The numbers that follow are not calculations or measurements: all are machine-learned estimates of what the specified method would give. Some random noise has been added.

According to ML-r2SCAN, the relaxed work of separation (cost per unit area of detaching the film, with the impurity on the more favourable face) for the Au(111)/Si-ended La2SiO5(010) (X1 oxyorthosilicate structure) interface after the addition of an amount of Zr equivalent to 0.76 ML (remark: not checked against measurements) equals 0.98 J/m2.
System: a film of V(110) on V-ended 211 MAX-type V2AlC(0001) with 5.2 B atoms per square nanometre at the interface (remark: this method has passed no lab check, and failed one on pairs that react); functional: ML-r2SCAN+rVV10; relaxed separation energy per unit area: 6.0 J/m2.
The interfacial work of separation (both surfaces relaxed, impurity retained by the one that binds it more strongly) for Pd(111) on BeAl2O4(100) (olivine structure) with H at 0.82 monolayer coverage where the two meet (remark: not checked against measurements), according to ML-r2SCAN, is 1.27 J/m2.
Evaluating the work of separation after relaxation for Cr(110) bonded to sinoite-type Si2N2O(010) with a sheet density of 5.8e14 P atoms per cm² in between (remark: this method failed its lab check) with ML-r2SCAN+rVV10 gives 0.9 J/m².
Estimated relaxed work of separation (impurity left on the energetically preferred surface) for Pd(111) in contact with Y2SiO5(001) (X2 oxyorthosilicate structure) across an interface containing S at a dose of 1.2e15 cm^-2 (remark: not checked against measurements) (ML-r2SCAN): 0.4 J/m².
With the ML-r2SCAN+rVV10 functional, the relaxed work of adhesion for TiN(001)/Y2O3(110) (bixbyite structure) with P impurities at 1.3e15 cm⁻² between film and substrate (remark: this method failed a lab check: a work of adhesion's change between two substrates) works out to 0.7 J/m2.
What does ML-r2SCAN+rVV10 give for the work of separation (relaxed separated slabs minus the joined interface, per unit area, with the impurity on its preferred side) of Au(001) in contact with IrO2(110) (rutile structure) across an interface containing S at 6.3 atoms per nm² (remark: this method has passed no lab check, and failed one on pairs that react)? 0.9 J/m².
Here the relaxed work of separation for the interface between Sn(100) and TiSi2(001) (C49 structure) containing Al impurities at 9.5e14 cm⁻² (remark: not checked against measurements) is given by ML-r2SCAN as 1.2 J/m².
In this work, the work of separation for a film of AgMg(110) on aluminium diboride-type ScB2(10-11) with 0.17 ML of C at the interface (remark: not checked against measurements) at the ML-r2SCAN level is 1.9 J/m².
The table lists the ML-r2SCAN relaxed separation energy per unit area for olivine-type BeAl2O4(101) coated with TiAl(101), with N at 0.44 monolayer coverage at the boundary (remark: not checked against measurements) as 1.57 J/m².
Note that the ML-r2SCAN+rVV10 work of separation after relaxation for the RuAl(110)/baddeleyite-type ZrO2(111) junction incorporating an amount of P equivalent to 0.25 ML (remark: this method failed a lab check: a work of adhesion's change between two substrates) is about 0.34 J/m².
As for an overlayer of Ti(0001) on Al-ended 211 MAX-type Ti2AlC(0001) with a sheet density of 1.1e15 N atoms per cm² at the buried interface (remark: not checked against measurements), the work of separation (relaxed separated slabs minus the joined interface, per unit area, with the impurity on its preferred side) with ML-r2SCAN comes out at about 1.50 J/m².
Result for the Ag(111)-on-pseudobrookite-type Ta3N5(110) interface carrying Cr at a dose of 6.2e14 cm^-2 (remark: this method failed its lab check), ML-r2SCAN+rVV10 level, relaxed work of separation (cost per unit area of detaching the film, with the impurity on the more favourable face): 1.7 J/m2.
Modelling In(101) on SrMoO3(110) (cubic perovskite structure) with 7.2e14 atoms/cm² of O between them (remark: not checked against measurements) with ML-r2SCAN, one finds that the relaxed work of separation is 1.6 J/m².
Evaluating the work of separation for the Au(111)/SnO2(110) (rutile structure) interface after the addition of an amount of F equivalent to 1/4 ML (remark: this method failed a lab check: a work of adhesion's change between two substrates) with ML-r2SCAN+rVV10 gives 1.8 J/m2.
